Machine-learning estimates for materials that may not exist:

* La9MgFe2Ni3Ru in P2/m: ML-r2SCAN smallest intraband plasma frequency 1.48 eV
* monoclinic La3Co2Si4 in C2/m: ML-r2SCAN smallest intraband plasma frequency 1.57 eV
* tetragonal Fe5Al4Si in P4/mmm: ML-r2SCAN smallest intraband plasma frequency 1.93 eV
* monoclinic MgCu8 in C2/m: ML-r2SCAN smallest intraband plasma frequency 7.83 eV
* LaRh4P4 in P42/nmc: ML-r2SCAN smallest intraband plasma frequency 2.36 eV
* SrN2 in C2/c: ML-r2SCAN smallest intraband plasma frequency 0.76 eV
* rhombohedral SrPd4Ga2Al in R-3m: ML-r2SCAN smallest intraband plasma frequency 3.88 eV
* triclinic TaGa2Ni9P2 in P1: ML-r2SCAN smallest intraband plasma frequency 1.96 eV